Surrogate-model predictions for possibly hypothetical materials.

ML-r2SCAN predicts that the Mn-Rh-Pd compound MnRh4Pd6 (space group I-42m) has a D(EF) of 1.3 per eV per atom.
ML-r2SCAN gives the Mn-Co-Zn compound MnCo5Zn4 (space group P4/mmm) a D(EF) of 0.6 per eV per atom.
ML-r2SCAN predicts that the thallium chromium telluride Tl4CrTe4 (space group R-3m) has a D(EF) of 0.28 per eV per atom.
ML-r2SCAN gives CaMg2Al3GeAu4 (space group Pmmm) a D(EF) of 0.31 per eV per atom.
ML-r2SCAN predicts that Sr2SiSb2PdAu3 (space group Pm) has a D(EF) of 0.33 per eV per atom.
ML-r2SCAN+rVV10 predicts that La6CSe3S2 (space group I4mm) has a D(EF) of 0.44 per eV per atom.
ML-r2SCAN+rVV10 predicts that the magnesium molybdenum copper antimonide MgMoCu2Sb2 (space group I212121) has a D(EF) of 0.33 per eV per atom.
ML-r2SCAN predicts that ClNi4In (space group F-43m) has a D(EF) of 0.7 per eV per atom.